* CoPRu [Pnma]: ML-r2SCAN meta-GGA largest spin moment within a sphere 0.90 μB
* AsGeSr4 [P4/mmm]: ML-r2SCAN meta-GGA volume 35.7 Å³/atom
* Au3Ni2Sn6Ta [Imm2]: ML-r2SCAN meta-GGA elastic constant (C66) 36.8 GPa
* Ag4Co5W [P4/mmm]: ML-r2SCAN meta-GGA resistivity times mean free path along worst axis 43.3 ×10⁻¹⁶ Ω m²
* B22P3Sb2Se4Te3 [C2/c]: ML-r2SCAN meta-GGA cohesive energy 5.16 eV/atom
* Zr2Si [I4/mcm]: ML-r2SCAN meta-GGA sunlight absorbed by an opaque piece 45.4 %
* AgAl5Se8 [P-42m]: ML-r²SCAN+rVV10 vibrational free energy (298 K) -16 meV/atom
* CsNaO [I4/mmm], at 300 K: ML-r²SCAN+rVV10 frequency below which heat is carried (90%) 239 cm-1